These calculated values have been blurred a little, so none is exact

When a substitutional N impurity at the O site neighboring a substitutional Sr impurity at the La site in rhombohedral LaAlO₃ (R3̄c) is calculated with approximate HSE06 (remark: the host may rearrange around N_O–Sr_La(+1)), the transition level above valence band (+1/-1) is 1.84 eV.
We ran approximate HSE06 on a substitutional Cu impurity at the Zn site neighboring a substitutional N impurity at the O site in wurtzite ZnO and found that its transition level below conduction band (+3/+2) is 2.53 eV.
When a substitutional Mn impurity at the Ga site neighboring interstitial F in α-GaN is calculated with approximate HSE06 (remark: Mn_Ga–F_i can rearrange into a lower defect; F_i can rearrange into a lower defect), the binding energy (positive if they attract) (Mn_Ga(+1) + F_i(+1) → Mn_Ga–F_i(+2)) is 0.46 eV.
We ran approximate HSE06 on Hf on Ga's site next to Zn on Ga's site in β-Ga2O3 (C2/m) and found that its transition level below conduction band (+1/0) is 3.61 eV.
When a substitutional B impurity at the Be site neighboring a Be monovacancy in wurtzite BeO is calculated with approximate HSE06, the binding energy (positive if they attract) (B_Be(+1) + v_Be(+1) → B_Be–v_Be(+2)) is -0.22 eV.
We ran approximate r²SCAN on Tiᵢ migration in α-quartz GeO₂ (P3₁21) (q = +2) (remark: At the highest saddle the closed shell isn't the lowest electronic state) and found that its migration barrier (in all three dimensions) is 1.99 eV.
We ran approximate HSE06 on a substitutional Al impurity at the Hf site neighboring a substitutional Ta impurity at the Hf site in ordered Hf₀.₅Zr₀.₅O₂ (Pc) (ordered alloy) (remark: some electrons of Al_Hf–Ta_Hf(-4) may be the host's own; Al_Hf–Ta_Hf(-4) may not be converged; some electrons of Al_Hf–Ta_Hf(-5) may be the host's own; Al_Hf–Ta_Hf(-5) may not be converged) and found that its transition level above valence band (-4/-5) is 5.54 eV.
When a substitutional Sn impurity neighboring a native C interstitial in cubic diamond (C) is calculated with approximate HSE06 (remark: Sn_C–C_i(-1) may not be converged; Sn_C–C_i(-2) may not be converged), the transition level below conduction band (-1/-2) is -0.52 eV.